Neural-network predictions for possibly hypothetical materials:

ZrCaBa2H2O4 (P4/mmm) | ML-hybrid DFT (HSE06) | estimated band gap: 4.05 eV
BaAsS3 (Pna2_1) | ML-hybrid DFT (HSE06) | estimated band gap: 1.80 eV
ReLiRbCl6 (P-31c) | ML-hybrid DFT (HSE06) | estimated band gap: 3.16 eV
CrBiCaO5 (Pbca) | ML-hybrid DFT (HSE06) | estimated band gap: 2.07 eV
Hg2BaF6 (C2/m) | ML-hybrid DFT (HSE06) | estimated band gap: 4.07 eV
Tc4Hf18Pd3S47 (P31m) | ML-hybrid DFT (HSE06) | estimated band gap: 0.94 eV
Bi7Hg2K3 (Ccce) | ML-hybrid DFT (HSE06) | estimated band gap: 0.00 eV
LuZr5KO12 (C2/m) | ML-hybrid DFT (HSE06) | estimated band gap: 5.51 eV
Bi2GaLiCs2 (Ibam) | ML-hybrid DFT (HSE06) | estimated band gap: 0.74 eV
Ti4Ca4GeSi3O20 (P1) | ML-hybrid DFT (HSE06) | estimated band gap: 4.58 eV
RhMn2Ti (I4/mmm) | ML-hybrid DFT (HSE06) | estimated band gap: 0.00 eV
Re2MgN4 (P6_3/mmc) | ML-hybrid DFT (HSE06) | estimated band gap: 0.92 eV
Ba3GeO (R-3c) | ML-hybrid DFT (HSE06) | estimated band gap: 0.38 eV
C17H16Bi2O4 (P-1) | ML-hybrid DFT (HSE06) | estimated band gap: 3.86 eV
Al2CdSiN4 (Pc) | ML-HSE06+D3 | estimated band gap: 4.16 eV
SrTiCl6 (R3) | ML-DD-RSH-CAM with spin-orbit coupling | estimated band gap: 5.32 eV
Cs3PoTe2O9 (P-3m1) | ML-hybrid DFT (HSE06) | estimated band gap: 0.00 eV
In31CuO32 (I4mm) | ML-hybrid DFT (HSE06) | estimated band gap: 1.37 eV
GaNdSrO4 (Cmcm) | ML-hybrid DFT (HSE06) (remark: 4f levels left out) | estimated band gap: 4.75 eV
Zn2VPO7 (P312) | ML-GW (G0W0 from r2SCAN) | estimated band gap: 4.51 eV
NpCdLi2F8 (C2) | ML-hybrid DFT (HSE06) | estimated band gap: 4.00 eV
LiZnGaSi3S3 (P-1) | ML-hybrid DFT (HSE06) | estimated band gap: 1.33 eV
In7AlSc3H42N25 (Ama2) | ML-G0W0 with spin-orbit coupling | estimated band gap: 4.45 eV
ZrCo4Cu3O12 (Immm) | ML-hybrid DFT (HSE06) | estimated band gap: 0.40 eV